{"formula": "Zn12ScHfTi4O7N11", "sg": "Pc", "xc": "ML-r2SCAN meta-GGA", "bulk modulus [GPa]": 151}